Neural-network predictions (not first-principles results):

Task: estimate the ML-r2SCAN result for Mg$_2$HfCa (No. 123).
Answer: lowest plasma frequency 2.4 eV

Task: estimate the ML-r2SCAN+U result for SrCu<sub>2</sub>O<sub>3</sub> (Cmmm).
Answer: Poisson ratio 0.29

Task: estimate the ML-r2SCAN result for La3RuZn2 (Amm2).
Answer: interband ε2 (5 eV) 6.1

Task: estimate the ML-r2SCAN result for NiSrNb<sub>2</sub>O<sub>6</sub> (P4/mmm).
Answer: plasmonic quality −ε1/ε2 at 633 nm 0.0

Task: estimate the ML-r2SCAN result for Bi<sub>2</sub>Al<sub>4</sub>O<sub>9</sub> (P-3c1).
Answer: predicted gap slope with log volume 1.2 eV

Q: What does ML-r2SCAN shifted to the HSE06 gap give for Rb<sub>6</sub>(SeO<sub>5</sub>)(SeO<sub>4</sub>) (P4<sub>1</sub>2<sub>1</sub>2)?
A: The efficiency of an ideal solar cell 0.5 μm thick by direct absorption is 0 %.

Q: What does ML-r2SCAN+rVV10, against HSE06's band edges give for a silver interstitial in Sb<sub>16</sub>Se<sub>21</sub>S<sub>3</sub> (P-1)?
A: The defect's deepest level, from the nearer band edge is 0.35 eV.

Task: estimate the ML-r2SCAN result for Sb<sub>5</sub>SnSi<sub>2</sub> (I4/mcm).
Answer: interband ε2 (5 eV) 6.4

Q: What does ML-r2SCAN+rVV10 and r2SCAN give for Cs<sub>2</sub>Hf<sub>2</sub>Zr<sub>3</sub>S<sub>15</sub> (Cmcm)?
A: The total infrared intensity is 4040 km/mol.

Task: estimate the ML-r2SCAN shifted to the HSE06 gap result for Sr<sub>4</sub>Cu<sub>2</sub>O<sub>7</sub> (P2<sub>1</sub>/c).
Answer: refractive index at 589 nm 3.1

Task: estimate the ML-r2SCAN result for Sc<sub>3</sub>Ni<sub>7</sub>Co<sub>2</sub> (R-3m).
Answer: lowest plasmon 10 eV

Q: What does ML-r2SCAN give for SrMg9Zn3 (C2/m)?
A: The colour CIELAB (L*) is 92.

Q: What does ML-r2SCAN give for Mg<sub>2</sub>GaSbO<sub>6</sub> (R3)?
A: The electron polaron mass is 0.4 m_e.

Q: What does ML-r2SCAN+U give for NdFe3Gd4O12 (R32, No. 155)?
A: The distance to the next valence band of its spin is 0.12 eV.

Task: estimate the ML-r2SCAN result for LaSc<sub>2</sub>Cu<sub>9</sub> (R-3m).
Answer: lowest plasmon 12 eV

Q: What does ML-r2SCAN+U and HSE06 give for Sr<sub>3</sub>Ni<sub>5</sub>TeO<sub>14</sub> (P2<sub>1</sub>)?
A: The highest polar longitudinal frequency is 756 cm-1.

Q: What does ML-r2SCAN+rVV10 give for Y<sub>2</sub>SbPSe<sub>8</sub> (P6mm)?
A: The vibrational free energy (100 K) is 21 meV/atom.

Q: What does ML-r2SCAN give for Y2Ta2GaBiO12 (Imma) (at 300 K)?
A: The lattice thermal conductivity in 100 nm grains is 2.0 W/(m K).

Q: What does ML-r2SCAN+rVV10 give for Sr3Ac3ScSe8 (R-3m)?
A: The resistivity times mean free path along worst axis is 42 ×10⁻¹⁶ Ω m².

Q: What does ML-r2SCAN give for Pt<sub>6</sub>In<sub>5</sub>Sn (Cmmm)?
A: The interband ε2 (0.75 eV) is 27.

Q: What does ML-r2SCAN give for Na<sub>4</sub>ThNp<sub>3</sub>S<sub>8</sub> (R-3m)?
A: The cohesive energy is 4.8 eV/atom.

Q: What does ML-r2SCAN give for In6TeMo2O18 (P42/mnm)?
A: The predicted gap slope with log volume is -3.3 eV.

Q: What does ML-r2SCAN give for YNi<sub>2</sub>Zn<sub>4</sub> (I4/mmm)?
A: The wavelength (dip in reflectance) is 531 nm.

Q: What does ML-r2SCAN give for Ce<sub>3</sub>Sb<sub>2</sub>Se (P-3m1)?
A: The magnetic moment is 0.09 μB/atom.